Estimates, from a fitted model

# ML-estimated forbidden gap [electron-volts]; ML-estimated highest zone-center phonon frequency [cm⁻¹]
Sc0.02Ga0.98N 3.40 693
Li2OCo0.96Ni0.04 1.48 625
Ba2MgSO6 5.71 962
Sr3Ti2(SnO4)3 3.32 796
Ba3SnS5 2.64 366
In2Se2.08Te0.92 1.57 232
Rb4CdI6 4.11 131
Y2Ge3O6 2.87 676
ordered ClK0.5Na0.5 8.27 184
BaLu2In2Te3S4 1.72 319
Ag2MgC4N4 (P21/c) 4.20 2104
O9PSm2V2 2.04 1044
CaAlKS3 4.20 460
LiGa0.4In0.6Te2 1.79 342
K2Ba2Al2PO4F9 7.83 973
Ca0.95Cd0.05O 6.30 384